Predictions of a model fitted to DFT for real and hypothetical materials:

compound, space group, system, theory, percentage contribution of four-phonon processes to the scattering of heat-carrying phonons
Ca1 H1 Sb1 Zn1, "P3m1, trigonal", for T = 300 K, ML-r2SCAN, 12.6
Ag2 Ni1 O6 Sc3, "Cc, monoclinic", for T = 300 K, ML-r2SCAN+U, 10.9